A fitted model's guesses (not simulated directly):

When Al9ZnCu6Au3 [R3, no. 146] is calculated with ML-r2SCAN, the stiffness coefficient c33 is 210 GPa.

When Mg4MnGaIr3Ru3 [Cmmm] is calculated with ML-r2SCAN, the stiffness coefficient c33 is 261 GPa.

We ran ML-r2SCAN on Sr4CoGa3 [Pmm2] and found that its stiffness coefficient c33 is 46 GPa.

When La8Al35Zn4In5Rh28 [P-4m2, no. 115] is calculated with ML-r2SCAN, the stiffness coefficient c33 is 186 GPa.

When Cu4AuMg4 [I4/mmm, no. 139] is calculated with ML-r2SCAN, the stiffness coefficient c33 is 105 GPa.

When Ti6Nb2VBiMo2 [Cmce, no. 64] is calculated with ML-r2SCAN, the stiffness coefficient c33 is 198 GPa.

When VCrCoPd [Pmmm, no. 47] is calculated with ML-r2SCAN, the stiffness coefficient c33 is 215 GPa.

We ran ML-r2SCAN on TlNaHf2O6 [C2/c] and found that its stiffness coefficient c33 is 201 GPa.